Rough figures, taken from calculations and perturbed at random

Within approximate HSE06 hybrid DFT, C$_\text{O}$-Al$_\text{Ga}$ in monoclinic gallium oxide (remark: Al_Ga–C_O(+4) has rearranged away from the named sites; C_O(+5) may not be converged) is found to have a binding energy (positive if they attract) (Fermi level at the host's own trapped hole's level) of -0.38 eV. Va$_\text{Al}$-Hf$_\text{Al}$ in AlN (aluminum nitride) was studied in approximate HSE06 hybrid DFT (remark: v_Al can rearrange into a lower defect), where its binding energy (positive if they attract) (Hf_Al(+1) + v_Al(0) → Hf_Al–v_Al(+1)) equals 0.03 eV. Va$_\text{C}$-As$_\text{Si}$ in 4H-silicon carbide was studied in approximate HSE06 hybrid DFT, where its binding energy (positive if they attract) (between neutral defects) equals 3.18 eV. Va$_\text{S}$-P$_\text{S}$ in molybdenite (molybdenum disulfide) (#194) was studied in approximate HSE06 hybrid DFT (remark: P_S–v_S(-3) has its parts in two layers), where its binding energy (positive if they attract) (P_S(-1) + v_S(-2) → P_S–v_S(-3)) equals -0.26 eV. Within approximate HSE06 hybrid DFT, Mn$_\text{Ga}$-Al$_\text{Ga}$ in GaN (gallium nitride) is found to have a binding energy (positive if they attract) (between neutral defects) of -0.42 eV. O$_\text{i}$-Sn$_\text{Ge}$ in zinc-blende Si$_{0.5}$Ge$_{0.5}$ (ordered alloy structure) was studied in approximate HSE06 hybrid DFT (remark: Sn_Ge–O_i(0) can rearrange into a lower defect; Sn_Ge(0) can rearrange into a lower defect), where its binding energy (positive if they attract) (Sn_Ge(0) + O_i(0) → Sn_Ge–O_i(0)) equals -0.1 eV. N on O's site next to a vacancy of O in hexagonal La2O3 (P-3m1) was studied in approximate HSE06 hybrid DFT (remark: a level of N_O–v_O may be missing), where its binding energy (positive if they attract) (N_O(-1) + v_O(0) → N_O–v_O(-1)) equals 0.05 eV. Within approximate HSE06 hybrid DFT, H$_\text{i}$-Va$_\text{C}$ in C (carbon) (#227) is found to have a binding energy (positive if they attract) (v_C(0) + H_i(0) → v_C–H_i(0)) of 6.26 eV. Within approximate HSE06 hybrid DFT, Va$_\text{Ga}$-Li$_\text{Zn}$ in InGaZnO$_{4}$ (IGZO) (#10) (ordered alloy structure) (remark: Li_Zn–v_Ga(-3) can rearrange into a lower defect; Li_Zn–v_Ga can rearrange into a lower defect; v_Ga(-2) can rearrange into a lower defect; v_Ga can rearrange into a lower defect) is found to have a binding energy (positive if they attract) (Li_Zn(-1) + v_Ga(-2) → Li_Zn–v_Ga(-3)) of -0.43 eV. Si on Hf's site next to Y on Hf's site in monoclinic HfO2 (P21/c) was studied in approximate HSE06 hybrid DFT, where its binding energy (positive if they attract) (Si_Hf(0) + Y_Hf(-1) → Si_Hf–Y_Hf(-1)) equals 0.48 eV. H$_\text{i}$-Ca$_\text{Al}$ in corundum (alumina) was studied in approximate HSE06 hybrid DFT, where its binding energy (positive if they attract) (between neutral defects) equals 6.61 eV. Within approximate HSE06 hybrid DFT, Va$_\text{N}$-B$_\text{Si}$ in beta-silicon nitride (#176) (remark: B_Si–v_N(-4) can rearrange into a lower defect; the host may rearrange around B_Si–v_N(-4); B_Si–v_N(-4) may not be converged) is found to have a binding energy (positive if they attract) (B_Si(-1) + v_N(-3) → B_Si–v_N(-4)) of -1.82 eV. Within approximate HSE06 hybrid DFT, Y$_\text{Ca}$-Y$_\text{Ca}$ in CaF$_{2}$ (calcium fluoride) (#225) (remark: the host may rearrange around Y_Ca–Y_Ca(0); the host may rearrange around Y_Ca(-1)) is found to have a binding energy (positive if they attract) (Y_Ca(-1) + Y_Ca(+1) → Y_Ca–Y_Ca(0)) of 0.74 eV. Y$_\text{Hf}$-C$_\text{O}$ in ordered Hf$_{0.5}$Zr$_{0.5}$O$_{2}$ (#7) (ordered alloy structure) was studied in approximate HSE06 hybrid DFT, where its binding energy (positive if they attract) (C_O(-2) + Y_Hf(-1) → C_O–Y_Hf(-3)) equals -0.86 eV. Within approximate HSE06 hybrid DFT, Sc$_\text{Mg}$-Sc$_\text{Mg}$ in MgO (magnesium oxide) is found to have a binding energy (positive if they attract) (between neutral defects) of 1.01 eV. Si on Hf's site next to Si on Hf's site in HfSiO4 (I41/amd) was studied in approximate HSE06 hybrid DFT (remark: the host may rearrange around Si_Hf(+2)), where its binding energy (positive if they attract) (Si_Hf(+1) + Si_Hf(+2) → Si_Hf–Si_Hf(+3)) equals 1.45 eV. Cu$_\text{i}$-C$_\text{O}$ in alpha-quartz silica was studied in approximate HSE06 hybrid DFT, where its binding energy (positive if they attract) (C_O(-1) + Cu_i(+1) → C_O–Cu_i(0)) equals 3.1 eV. Within approximate HSE06 hybrid DFT, Al on Zr's site next to Ge on Zr's site in monoclinic ZrO2 (P21/c) is found to have a binding energy (positive if they attract) (Al_Zr(-1) + Ge_Zr(-2) → Al_Zr–Ge_Zr(-3)) of 0.03 eV. H$_\text{i}$-H$_\text{i}$ in alpha-quartz germanium dioxide (#152) was studied in approximate HSE06 hybrid DFT, where its binding energy (positive if they attract) (Fermi level at the host's own trapped hole's level) equals -0.49 eV. Li$_\text{i}$-Cu$_\text{Ga}$ in GaAs (gallium arsenide) was studied in approximate HSE06 hybrid DFT, where its binding energy (positive if they attract) (between neutral defects) equals 1.97 eV. Within approximate HSE06 hybrid DFT, Al on Ti's site next to La on Sr's site in tetragonal SrTiO3 (I4/mcm) (remark: sensitive to the host's soft mode; the perfect host can distort, which the reference lacks) is found to have a binding energy (positive if they attract) (between neutral defects) of 3.35 eV. Within approximate HSE06 hybrid DFT, Si$_\text{i}$-B$_\text{Si}$ in Si (silicon) is found to have a binding energy (positive if they attract) (B_Si(-1) + Si_i(+2) → B_Si–Si_i(+1)) of 1.35 eV. Within approximate HSE06 hybrid DFT, Ta$_\text{Sn}$-N$_\text{O}$ in rutile tin dioxide (remark: N_O–Ta_Sn(+6) may not be converged; the host may rearrange around N_O–Ta_Sn(+6); N_O(+5) can rearrange into a lower defect; N_O(+5) may not be converged; the host may rearrange around N_O(+5)) is found to have a binding energy (positive if they attract) (N_O(+5) + Ta_Sn(+1) → N_O–Ta_Sn(+6)) of -0.47 eV. Within approximate HSE06 hybrid DFT, Cl$_\text{S}$-Cl$_\text{S}$ in zinc-blende ZnS is found to have a binding energy (positive if they attract) (Cl_S(+1) + Cl_S(+1) → Cl_S–Cl_S(+2)) of -0.28 eV. Within approximate HSE06 hybrid DFT, H$_\text{i}$-Sr$_\text{La}$ in rhombohedral lanthanum aluminate (#167) is found to have a binding energy (positive if they attract) (Fermi level at the valence band's top) of 0.7 eV. Va$_\text{Zn}$-Al$_\text{Zn}$ in ZnO (zinc oxide) was studied in approximate HSE06 hybrid DFT, where its binding energy (positive if they attract) (Al_Zn(+1) + v_Zn(0) → Al_Zn–v_Zn(+1)) equals 0.33 eV.